Estimates for ideal, clean interfaces

Calculations on PdCoO2 (01-12) covered by Zr2InN (10-10) with ML-estimated r2SCAN+rVV10 yield a work of interfacial separation of 2.25 J m⁻².